Predictions of a model fitted to DFT for materials that may not exist:

ML-r2SCAN+rVV10 run on monoclinic Ba4CePt3I18Br6 [P2_1], (001)-oriented surface finished: surface energy = 0.2 J m⁻²